| crystal | symmetry | system | method | remark | (0/1+) CTL above the VBM [eV] |
|---|---|---|---|---|---|
| BaNb2O6 | Pbcn | W on Nb's site | ML-r²SCAN with HSE06 band edges | further charges may be stable | 3.95 |
| C9H14O3 | P-1 | O vacancy | ML-DFT-HSE06 | further charges may be stable | 0.92 |
| LiBa2ReN4 | P21/m | Mn on Li's site | ML-r²SCAN with HSE06 band edges | further charges may be stable | 2.62 |
| CaIn2F8 | C2/m | F vacancy | ML-DFT-HSE06 | further charges may be stable | 5.46 |
| CaAl$_4$S$_7$ | Pmn2$_1$ | La dopant on a Ca site (LaCa) | ML-r²SCAN with HSE06 band edges | further charges may be stable | 3.59 |
| wurtzite-derived Mg$_2$PN$_3$ | - | Sc dopant on a Mg site (ScMg) | ML-DFT-HSE06 | further charges may be stable | 4.01 |
| double perovskite Ba$_2$InSbO$_6$ | - | C dopant on an O site (CO) | ML-r²SCAN with HSE06 band edges | further charges may be stable | 2.35 |
| zirconium triselenide | P2$_1$/m | F dopant on a Se site (FSe) | ML-r²SCAN+rVV10 with HSE06 band edges | further charges may be stable | 1.01 |
| tellurium trioxide | R$\bar{3}$c | Cl dopant on an O site (ClO) | ML-DFT-HSE06 | further charges may be stable | 2.95 |
| Os2Ge3 | Pbcn | Sb on Ge's site | ML-DFT-HSE06 | further charges may be stable | 1.16 |
| YSc$_2$N$_3$ | P$\bar{3}$m1 | H at an interstitial site ($\mathrm{H_{i}}$) | ML-DD-RSH-CAM | further charges may be stable | 0.92 |
| CoAl$_5$Te$_3$O$_{18}$ | Cmm2 | missing O atom (VO) | ML-DFT-HSE06 | further charges may be stable | 1.68 |
| Sr$_6$CaTi(BO$_3$)$_6$ | R$\bar{3}$ | missing B atom (VB) | ML-r²SCAN with HSE06 band edges | further charges may be stable | 1.57 |
| Cs$_4$Mg$_3$H$_{10}$ | Cmce | Li at an interstitial site ($\mathrm{Li_{i}}$) | ML-DFT-HSE06 | further charges may be stable | 3.84 |
| HgCd2S3 | Cc | La on Hg's site | ML-r²SCAN+rVV10 with HSE06 band edges | further charges may be stable | 1.50 |
| Cd$_2$Ge$_2$As$_3$P | C2 | N dopant on a Ge site (NGe) | ML-DFT-HSE06 | further charges may be stable | 0.66 |
| bismuth antimonate | Pnc2 | Se dopant on a Sb site (SeSb) | ML-DD-RSH-CAM | further charges may be stable | 2.53 |
| Ca$_2$O(CN$_2$) | R$\bar{3}$m | missing O atom (VO) | ML-DD-RSH-CAM | further charges may be stable | 4.25 |
| magnesium carbonate | R$\bar{3}$c | Cl dopant on an O site (ClO) | ML-r²SCAN with HSE06 band edges | further charges may be stable | 4.71 |
| Pb$_4$HfTi$_3$O$_{12}$ | I4mm | Ti-on-Hf antisite (TiHf) | ML-DFT-HSE06 | further charges may be stable | 0.01 |
| NiCa$_5$Te$_6$ | C2/m | Ca self-interstitial ($\mathrm{Ca_{i}}$) | ML-DD-RSH-CAM | further charges may be stable | 1.75 |
| MgZn$_7$O$_8$ | Cm | Cl dopant on an O site (ClO) | ML-r²SCAN with HSE06 band edges | further charges may be stable | 2.78 |
| CdZn$_4$S$_5$ | I4$_1$md | Li dopant on a Zn site (LiZn) | ML-r²SCAN with HSE06 band edges | further charges may be stable | 0.17 |
| NaBr·2H$_2$O | P2$_1$/c | Pr dopant on a H site (PrH) | ML-r²SCAN with HSE06 band edges | further charges may be stable; 4f levels left out | 3.98 |